Rough figures, taken from calculations and perturbed at random.

The approximate hybrid DFT (HSE06) value of the binding energy (positive if they attract) (between neutral defects) for the complex formed by a Li atom occupying a Zn lattice site and a W atom occupying an In lattice site (Li_Zn–W_In) in InGaZnO₄ (P2/m, an ordered alloy) is about 2.87 eV.
When C hopping between interstitial positions in monoclinic ZrO₂ (doubly negative) is treated with approximate hybrid DFT (HSE06), the migration barrier (within the (1 0 0) plane) is 2.25 eV.
With approximate PBE0, the transition level above valence band (-1/-2) for the complex formed by a Mg atom occupying a Si lattice site and an O vacancy (Mg_Si–V_O) in α-quartz SiO₂ (P3₂21) is 5.9 eV.
Our approximate DFT (r2SCAN) estimate of the segregation energy (from the interior of GaAs) for Se in place of As at the interface of AlAs on GaAs(001) (1.56×10¹⁴ per cm²) is -0.12 eV.
[approximate r2SCAN+rVV10] The unrelaxed work of separation for ML BiOBr on a WSi₂(110) electrode is 0.33 J/m².
The approximate r2SCAN+rVV10 with HSE06 band edges value of the electron barrier from the lower sheet into the upper for a vertical CF/HfNBr heterostructure of monolayers is about -0.26 eV.
With approximate DFT (r2SCAN), the migration barrier (in all three dimensions) for Ag-vacancy-assisted migration of Ag-site Si in fcc Ag is about 0.64 eV.
For a Σ13(510) grain boundary in Mo with S in hole 1 and O in hole 2, the segregation energy per defect expected from approximate LDA (VASP, on a learned potential's structure, mesh ang: 32) is about -2.72 eV.
